Surrogate-model predictions

Compound  Functional  Remark  Work of separation [J m⁻²]
La (111) bonded to LaAlO3 (11−20)  surrogate r2SCAN+rVV10  this method failed a lab check: a work of adhesion's change between two substrates  1.67
Ni3C (10-14)/CdSnP2 (110)  surrogate r2SCAN+rVV10  this method failed a lab check: work of separation  3.13
AuSn4 (010)/NbB (010)  surrogate r2SCAN+rVV10  -  3.19
TiAlN2 (001) [rock salt (100)]/KI (110)  surrogate r2SCAN+rVV10  this method failed a lab check: work of separation  0.4
Ru (0001)/RbCl (110)  surrogate r2SCAN+rVV10  this method failed a lab check: work of separation  0.49
Sm (0001)/ZrS2 (0001)  surrogate r2SCAN+rVV10  this method failed a lab check: work of separation  2.9
P-6m2 TaN(11-20) on Pm-3n V3Sn(100)  surrogate r2SCAN+rVV10  -  4.67
SrSn (111)/Hf5Ge3 (10-10)  surrogate r2SCAN+rVV10  -  2.07
Mo3Ge (111)/Y4C5 (100)  surrogate r2SCAN+rVV10  -  2.35
In (001)/MoSi2 (001)  surrogate r2SCAN+rVV10  -  1.51
R3m NiS(11-20) on I4/mmm MoSi2(001)  surrogate r2SCAN+rVV10  -  2.33
Cu3Sn (001)/Fe2B (101)  surrogate r2SCAN+rVV10  -  2.61
RbH (110)/WSe2 (0001)  surrogate r2SCAN+rVV10  -  0.27
Ir (110)/Hf3Ge (110)  surrogate r2SCAN+rVV10  -  6.71
MnSb (10-10)/Ba3MgNb2O9 (11-20)  surrogate r2SCAN+rVV10  this method failed a lab check: work of separation  0.86
MgAg (111)/CoSi2 (111)  surrogate r2SCAN+rVV10  -  2.1
NbO (100)/hexagonal CdS (10-10)  surrogate r2SCAN+rVV10  this method failed a lab check: work of separation  1.68
Co2AlSi2 (0001)/Sr (10-11)  surrogate r2SCAN+rVV10  -  2.27
CoGe2 (111)/GaP (100)  surrogate r2SCAN+rVV10  this method failed a lab check: work of separation  2.05
I4/mcm CoSn2(110) on P63/mmc Sr(10-10)  surrogate r2SCAN+rVV10  -  1.8
Im-3m Na(110) on Fddd Ag2SO4(001)  surrogate r2SCAN+rVV10  this method failed a lab check: work of separation  1.35
Fd-3m Si(100) on P63/mmc MoS2(0001)  surrogate r2SCAN+rVV10  -  0.68
PdAs2 (100)/As2Se3 (010)  surrogate r2SCAN+rVV10  this method failed a lab check: work of separation  0.39
R3m Sb2TeSe2(0001) on F-43m ZnTe(111)A  surrogate r2SCAN+rVV10  -  0.3